diamond (111) contacted by VNi2Ga by ML-r2SCAN with HSE06 band edges (remark: this method failed a lab check) → n-type Schottky barrier height 4.08 eV